Estimated by a model fitted to DFT

At the estimated HSE level, the indium-selenium pair (InHf–SeO) in m-HfO₂ (remark: shallow levels aren't counted) shows a transition level (1-/1+) above Ev of 2.07 eV.